A fitted model's guesses for materials that may not exist (not first-principles results)

Task: estimate the ML-G0W0 with spin-orbit coupling result for Au$_{2}$GaS$_{2}$ (C2/m, No. 12).
Answer: predicted E$_{g}$ 1.69 eV

Q: What does ML-r2SCAN+U+rVV10 give for the (10$\bar{1}$) face of Cs$_{3}$NiO$_{3}$ (P$\bar{1}$, No. 2)?
A: The VBM depth below vacuum is 2.49 eV.